compound	method	unrelaxed work of separation [J/m²]
Rh(110)/monolayer PtTe<sub>2</sub> junction	ML-r2SCAN+rVV10	2.33
Re(0001)/monolayer PdSe<sub>2</sub> junction	ML-r2SCAN+rVV10	4.02